## CdS–In0.75Ga0.25As0.875P0.125 heterointerface grown on InP(001)
ML-HSE06 + spin-orbit coupling results
remark: this method failed a lab check
valence band lineup (first layer measured from the second layer): -1.4 eV